Machine-learning estimates, not calculations

Zr on Hf's site next to interstitial Fe in monoclinic HfO2 [P21/c] was studied in estimated DFT-HSE06 (remark: shallow levels aren't counted), where its (3+/2+) thermodynamic transition level above the valence band edge equals 1.84 eV. The Se_As-Fe_Ga complex in zinc-blende GaAs was studied in estimated DFT-HSE06 (remark: shallow levels aren't counted), where its (+/0) thermodynamic transition level above the valence band edge equals 0.06 eV. C on O's site next to W on Ga's site in beta-Ga2O3 [C2/m] was studied in estimated DFT-HSE06 (remark: shallow levels aren't counted), where its (7+/6+) thermodynamic transition level above the valence band edge equals 1.09 eV. Within estimated DFT-HSE06, interstitial F next to interstitial Ni in 4H-SiC [P63mc] (remark: shallow levels aren't counted) is found to have a (2+/+) thermodynamic transition level above the valence band edge of 0.26 eV. Within ML-DFT-HSE06, the F_O-Be_Mg complex in B1 MgO (remark: shallow levels aren't counted) is found to have a (0/−) thermodynamic transition level above the valence band edge of 6.42 eV. The N_i-Ca_Al complex in alpha-Al2O3 was studied in estimated DFT-HSE06 (remark: shallow levels aren't counted), where its (0/−) thermodynamic transition level above the valence band edge equals 3.39 eV. The O_i-B_Hf complex in HfZrO4 [Pc, #7] (ordered mixed crystal) was studied in ML-DFT-HSE06 (remark: shallow levels aren't counted), where its (0/−) thermodynamic transition level above the valence band edge equals 1.54 eV. The Fe_i-Ta_Ti complex in rutile TiO2 [P4_2/mnm, #136] was studied in ML-predicted DFT-HSE06 (remark: shallow levels aren't counted), where its (2+/+) thermodynamic transition level above the valence band edge equals 2.99 eV. C on O's site next to Re on Si's site in alpha-quartz SiO2 [P3221] was studied in ML-predicted DFT-HSE06 (remark: shallow levels aren't counted), where its (+/0) thermodynamic transition level above the valence band edge equals 3.99 eV. Re on Zr's site next to interstitial Cu in monoclinic ZrO2 [P21/c] was studied in ML-estimated DFT-HSE06 (remark: shallow levels aren't counted), where its (2+/+) thermodynamic transition level above the valence band edge equals 3.47 eV. Within ML-DFT-HSE06, a defect pair of an O monovacancy and substitutional B on the Zn site in ZnO (remark: shallow levels aren't counted) is found to have a (3+/+) thermodynamic transition level above the valence band edge of 1.71 eV. Within ML-estimated DFT-HSE06, a vanadium interstitial defect neighboring a Cr interstitial defect in diamond-cubic Ge [Fd-3m, #227] (remark: shallow levels aren't counted) is found to have a (+/0) thermodynamic transition level above the valence band edge of 0.67 eV. The In_Si-Al_Hf complex in HfSiO4 [I4_1/amd, #141] was studied in ML-predicted DFT-HSE06 (remark: shallow levels aren't counted), where its (+/0) thermodynamic transition level above the valence band edge equals 0.35 eV. Within surrogate DFT-HSE06, the W_Be-Br_O complex in alpha-BeO (remark: shallow levels aren't counted) is found to have a (−/2−) thermodynamic transition level above the valence band edge of 8.08 eV. Within estimated DFT-HSE06, the Te_N-P_Si complex in β-Si3N4 (remark: shallow levels aren't counted) is found to have a (−/2−) thermodynamic transition level above the valence band edge of 4.46 eV. Within surrogate DFT-HSE06, the Fe_i-Ge_C complex in diamond (C) (remark: shallow levels aren't counted) is found to have a (+/0) thermodynamic transition level above the valence band edge of 3.48 eV.